Estimated by a model fitted to DFT

ML-r²SCAN+rVV10 run on P42/mmc PtS(001) on R-3c AlF3(01-12) finished: W_sep = 0.59 J/m^2
ML-r²SCAN+rVV10 run on B2 YAg(100) on α-Al(100) finished: W_sep = 2.53 J/m^2
ML-r²SCAN+rVV10 run on cubic MgPd(110) on wurtzite-derived Zn2PN3(100) (remark: this method failed a lab check: work of separation) finished: W_sep = 1.49 J/m^2
ML-r²SCAN+rVV10 run on hexagonal LaGa2(0001) on tetragonal FePt(101) finished: W_sep = 3 J/m^2